Calculated results with some random noise added

When a pair made of a vacant calcium site and interstitial fluorine in fluorite CaF2 is calculated with approximate HSE (remark: v_Ca–F_i(-3) may not be converged), the binding energy for (Va_Ca–F_i)[3-] formed from Va_Ca[2-] + F_i[-] (positive if bound) is -0.86 eV.
When a pair made of aluminum-site yttrium and a vacant aluminum site in sapphire (Al2O3) is calculated with approximate HSE (remark: Y_Al–v_Al can rearrange into a lower defect; v_Al can rearrange into a lower defect), the binding energy for (Y_Al–Va_Al)[0] formed from Y_Al[0] + Va_Al[0] (positive if bound) is 0.75 eV.